Surrogate-model predictions

formula; symmetry; system; method; remark; result
bixbyite In₂O₃; -; vacancy-assisted diffusion of substitutional manganese on indium sites, q=+1; ML-predicted r2SCAN; -; migration barrier 2.69 eV
Ge; -; Crᵢ-Kᵢ pair; surrogate HSE06; -; Eb for EF at the CBM (energy cost of separating the pair) 0.37 eV
SnO2; P42/mnm; Ge migration by the interstitial mechanism, rutile, charge 0; ML-estimated r2SCAN; -; migration barrier 0.68 eV
alpha-Al2O3; R-3c; Li on Al's site next to Zn on Al's site; ML-HSE06; -; Eb for neutral pair from neutral constituents (energy cost of separating the pair) 0.54 eV
4H-SiC; P63mc; B on Si's site next to Ga on C's site; ML-estimated HSE06; shallow levels aren't counted; E(2+/+) - E_VBM 0.06 eV
In1 P1; -; Y_In-V_In pair; estimated HSE06; shallow levels aren't counted; E_CBM - E(2-/3-) 0.34 eV
WC-type TaN; -; vacancy-assisted diffusion of substitutional tungsten on nitrogen sites; ML-estimated r2SCAN; -; migration barrier 4.88 eV
As1 Ga1; -; Si_Ga-Beᵢ pair; estimated HSE06; -; Eb for (Si_Ga–Beᵢ)••• formed from Si_Ga• + Beᵢ•• (energy cost of separating the pair) -0.71 eV